Machine-learning estimates, not calculations

Calculations on the cubic ScPd3(111)/hexagonal NbAu2(10-10) interface with estimated r2SCAN+rVV10 yield a work of separation W_sep of 4.4 J m⁻². Calculations on the trigonal Ni2In3(0001)/orthorhombic Cu3Ge(100) interface with estimated r2SCAN+rVV10 yield a work of separation W_sep of 2 J m⁻². With estimated r2SCAN+rVV10, we obtain for the cubic Cr3Si(100)/rhombohedral NaScO2(10-14) interface (remark: this method failed a lab check: work of separation) a work of separation W_sep of 1.5 J m⁻². With estimated r2SCAN+rVV10, we obtain for the orthorhombic SrSnO3(010)/tetragonal BaMoO4(001) interface a work of separation W_sep of 1.3 J m⁻². Calculations on Fd-3m ZrMo2(111) on Pm-3m PbTiO3(100) with estimated r2SCAN+rVV10 (remark: this method failed a lab check: work of separation) yield a work of separation W_sep of 2.9 J m⁻². Calculations on the cubic TbMg(110)/tetragonal InBi(001) interface with estimated r2SCAN+rVV10 yield a work of separation W_sep of 1.6 J m⁻². Calculations on the rhombohedral MoB2(01-12)/cubic Pd(100) interface with estimated r2SCAN+rVV10 yield a work of separation W_sep of 4.2 J m⁻². With estimated r2SCAN+rVV10, we obtain for P4/mmm BaNb4O6(100) on Pm-3m LaZn(100) a work of separation W_sep of 2.3 J m⁻². With estimated r2SCAN+rVV10, we obtain for the cubic CoSi(111)/orthorhombic SrCO3(001) interface (remark: this method failed a lab check: work of separation) a work of separation W_sep of 0.7 J m⁻². With estimated r2SCAN+rVV10, we obtain for P42/mnm TaO2(110) on Fm-3m Pt(111) a work of separation W_sep of 2.2 J m⁻². With estimated r2SCAN+rVV10, we obtain for the hexagonal YSi2(10-11)/cubic SrMg(111) interface a work of separation W_sep of 1.6 J m⁻². With estimated r2SCAN+rVV10, we obtain for the cubic Cr3Si(111)/orthorhombic Mo2C(010) interface a work of separation W_sep of 5.3 J m⁻². Calculations on Fddd SrN6(001) on P63mc GaN(0001)A with estimated r2SCAN+rVV10 yield a work of separation W_sep of 1.1 J m⁻². Calculations on Cmcm Nb2B3(010) on I4/mmm WSi2(101) with estimated r2SCAN+rVV10 yield a work of separation W_sep of 4.4 J m⁻². With estimated r2SCAN+rVV10, we obtain for the tetragonal Hf2Si(211)/rhombohedral Pt3Te4(0001) interface a work of separation W_sep of 1.7 J m⁻². With estimated r2SCAN+rVV10, we obtain for P63/mmc MgMoN2(10-12) on R-3 Ba2BiSbO6(01-12) a work of separation W_sep of 1 J m⁻². With estimated r2SCAN+rVV10, we obtain for the cubic NbIr3(111)/orthorhombic SiS2(100) interface (remark: this method failed a lab check: work of separation) a work of separation W_sep of 1.7 J m⁻². Calculations on the orthorhombic AlGaN2(010) [wurtzite (10-10)]/orthorhombic Sr2Ge(100) interface with estimated r2SCAN+rVV10 yield a work of separation W_sep of 1.5 J m⁻². Calculations on the cubic Al(110)/tetragonal NbIr(110) interface with estimated r2SCAN+rVV10 yield a work of separation W_sep of 3.9 J m⁻². With estimated r2SCAN+rVV10, we obtain for the tetragonal CuAu(001)/hexagonal K3Bi(0001) interface (remark: this method failed a lab check: work of separation) a work of separation W_sep of 1.1 J m⁻². Calculations on R-3c Al2O3(11-23) on Pnma CaSnO3(010) with estimated r2SCAN+rVV10 yield a work of separation W_sep of 1.8 J m⁻². Calculations on the tetragonal MgGeP2(110)/tetragonal PrOCl(001) interface with estimated r2SCAN+rVV10 yield a work of separation W_sep of 0.4 J m⁻². With estimated r2SCAN+rVV10, we obtain for the rhombohedral PtTe(0001)/hexagonal Mg(0001) interface a work of separation W_sep of 1 J m⁻². Calculations on the tetragonal AuI(001)/cubic Ge(100) interface with estimated r2SCAN+rVV10 yield a work of separation W_sep of 0.3 J m⁻². With estimated r2SCAN+rVV10, we obtain for a RuAl(110)/BaSO4(100) stack (remark: this method failed a lab check: a work of adhesion's change between two substrates) a work of separation W_sep of 0.6 J m⁻². Calculations on P63/mmc Zr2InN(0001) on P213 PtAl(111) with estimated r2SCAN+rVV10 yield a work of separation W_sep of 5 J m⁻². With estimated r2SCAN+rVV10, we obtain for Fm-3m Co(111) on F-43m ZnTe(110) (remark: this method failed a lab check: work of separation) a work of separation W_sep of 1.5 J m⁻². Calculations on the hexagonal ZrTe(11-20)/hexagonal Ru(10-11) interface with estimated r2SCAN+rVV10 yield a work of separation W_sep of 3.3 J m⁻². With estimated r2SCAN+rVV10, we obtain for the cubic TiRu(110)/orthorhombic Cr3C2(001) interface a work of separation W_sep of 5.1 J m⁻². With estimated r2SCAN+rVV10, we obtain for Pm-3m NbIr3(100) on I4/mcm SrS2(112) (remark: this method failed a lab check: work of separation) a work of separation W_sep of 2.6 J m⁻². Calculations on the tetragonal In(101)/tetragonal ScPO4(100) interface with estimated r2SCAN+rVV10 (remark: this method failed a lab check: work of separation) yield a work of separation W_sep of 0.4 J m⁻². With estimated r2SCAN+rVV10, we obtain for the cubic TmTl(111)/hexagonal K3Bi(0001) interface (remark: this method failed a lab check: work of separation) a work of separation W_sep of 0.8 J m⁻².